| Formula | Space group | Theory | Remark | Result |
|---|---|---|---|---|
| amorphous Si44Al31B25 oxynitride with 15% N | - | ML-r²SCAN with HSE06's shift | a learned potential made the glass; this method failed a lab check | predicted Tauc gap 5.99 eV |
| Mg2PdRhSb2 | Ibam | ML-r²SCAN | - | plasma frequency 3.83 eV |